Values estimated by a neural network for materials that may not exist:

[ML-DFT (r2SCAN)] amorphous Co79B13Zr8 (remark: a learned potential made the glass): gravimetric density = 8.31 g cm⁻³
[ML-r2SCAN+rVV10] glassy Hf–Bi–O–N (32.5 at.% Hf, 7.6 at.% Bi, 27 at.% O and 32.9 at.% N) (remark: a learned potential made the glass): gravimetric density = 9.86 g cm⁻³
[ML-r2SCAN+rVV10] amorphous La71Mg20Si9 oxide (remark: a learned potential made the glass): gravimetric density = 5.63 g cm⁻³
[ML-r2SCAN+rVV10] amorphous Ca56Si34P10 oxide (remark: a learned potential made the glass): gravimetric density = 2.90 g cm⁻³
[ML-r2SCAN+rVV10] glassy In–Si–O (25.1 at.% In, 12.4 at.% Si and 62.5 at.% O) (remark: a learned potential made the glass): gravimetric density = 5.41 g cm⁻³
[ML-r2SCAN+rVV10] glassy Ga–Sn–Hf–O (20.6 at.% Ga, 12.5 at.% Sn, 3.7 at.% Hf and 63.2 at.% O) (remark: a learned potential made the glass): gravimetric density = 6.30 g cm⁻³
[ML-r2SCAN+rVV10] glassy AsSbTeSe (atomic ratio As:Sb:Te:Se = 7:23:36:34) (remark: a learned potential made the glass): gravimetric density = 5.42 g cm⁻³
[ML-r2SCAN+rVV10] glassy In–Zn–Ga–Ge–O (19.5 at.% In, 17.7 at.% Zn, 4.8 at.% Ga, 1.3 at.% Ge and 56.7 at.% O) (remark: a learned potential made the glass): gravimetric density = 6.19 g cm⁻³
[ML-r2SCAN+rVV10] amorphous Ta38Ti31Fe27Te4 oxide (remark: a learned potential made the glass): gravimetric density = 6.05 g cm⁻³
[ML-r2SCAN+rVV10] glassy W–Si–B–O (12.7 at.% W, 10.3 at.% Si, 7.3 at.% B and 69.7 at.% O) (remark: a learned potential made the glass): gravimetric density = 3.86 g cm⁻³
[ML-r2SCAN+rVV10] glassy Hf–Al–O (28.5 at.% Hf, 5.8 at.% Al and 65.7 at.% O) (remark: a learned potential made the glass): gravimetric density = 8.72 g cm⁻³
[ML-r2SCAN+rVV10] glassy Ta–Al–O (21.1 at.% Ta, 10.4 at.% Al and 68.5 at.% O) (remark: a learned potential made the glass): gravimetric density = 6.49 g cm⁻³
[ML-r2SCAN+rVV10] amorphous In49W29Ge22 oxide (remark: a learned potential made the glass): gravimetric density = 6.20 g cm⁻³
[ML-r2SCAN+rVV10] glassy Ti–Ba–O (30.3 at.% Ti, 4.5 at.% Ba and 65.2 at.% O) (remark: a learned potential made the glass): gravimetric density = 4.20 g cm⁻³
[ML-DFT (r2SCAN)] amorphous Ni83Hf10B7 (remark: a learned potential made the glass): gravimetric density = 10.00 g cm⁻³
[ML-r2SCAN+rVV10] amorphous Hf41La29Zr17Nb13 oxide (remark: a learned potential made the glass): gravimetric density = 7.15 g cm⁻³
[ML-r2SCAN+rVV10] glassy Zr–Si–Sc–O–N (18.2 at.% Zr, 12.8 at.% Si, 7.7 at.% Sc, 36.8 at.% O and 24.5 at.% N) (remark: a learned potential made the glass): gravimetric density = 4.40 g cm⁻³
[ML-r2SCAN+rVV10] glassy Ge–Ga–O (24.3 at.% Ge, 10.9 at.% Ga and 64.9 at.% O) (remark: a learned potential made the glass): gravimetric density = 4.12 g cm⁻³
[ML-r2SCAN+rVV10] amorphous Ni20As16In64 (remark: a learned potential made the glass): gravimetric density = 7.18 g cm⁻³
[ML-r2SCAN+rVV10] glassy SbSeS (atomic ratio Sb:Se:S = 47:31:22) (remark: a learned potential made the glass): gravimetric density = 4.95 g cm⁻³
[ML-r2SCAN+rVV10] glassy TaSiTe (atomic ratio Ta:Si:Te = 35:15:50) (remark: a learned potential made the glass): gravimetric density = 8.05 g cm⁻³
[ML-r2SCAN+rVV10] amorphous Ba14Se86 (remark: a learned potential made the glass): gravimetric density = 4.60 g cm⁻³
[ML-r2SCAN+rVV10] glassy Zr–Si–Al–O (24.8 at.% Zr, 5.1 at.% Si, 4.1 at.% Al and 66 at.% O) (remark: a learned potential made the glass): gravimetric density = 4.81 g cm⁻³
[ML-r2SCAN+rVV10] glassy GeSbSe (atomic ratio Ge:Sb:Se = 28:57:15) (remark: a learned potential made the glass): gravimetric density = 5.75 g cm⁻³
[ML-DFT (r2SCAN)] amorphous Fe71Si22P7 (remark: a learned potential made the glass): gravimetric density = 6.78 g cm⁻³
[ML-r2SCAN+rVV10] amorphous Nb81Al19 oxide (remark: a learned potential made the glass): gravimetric density = 4.05 g cm⁻³
[ML-r2SCAN+rVV10] glassy Zr–Ta–Ti–O (13.3 at.% Zr, 10.1 at.% Ta, 8.2 at.% Ti and 68.4 at.% O) (remark: a learned potential made the glass): gravimetric density = 6.02 g cm⁻³
[ML-r2SCAN+rVV10] amorphous Ge14As31Se27S28 (remark: a learned potential made the glass): gravimetric density = 3.74 g cm⁻³
[ML-DFT (r2SCAN)] glassy MoWBP (atomic ratio Mo:W:B:P = 33:8:38:21) (remark: a learned potential made the glass): gravimetric density = 7.90 g cm⁻³
[ML-r2SCAN+rVV10] glassy In–Nb–O (32.6 at.% In, 5.3 at.% Nb and 62.1 at.% O) (remark: a learned potential made the glass): gravimetric density = 6.59 g cm⁻³
[ML-r2SCAN+rVV10] glassy Si–Al–O–N (24.7 at.% Si, 13.3 at.% Al, 47.1 at.% O and 14.9 at.% N) (remark: a learned potential made the glass): gravimetric density = 2.72 g cm⁻³
[ML-r2SCAN+rVV10] glassy Sc–Sn–O (25.6 at.% Sc, 12 at.% Sn and 62.4 at.% O) (remark: a learned potential made the glass): gravimetric density = 4.85 g cm⁻³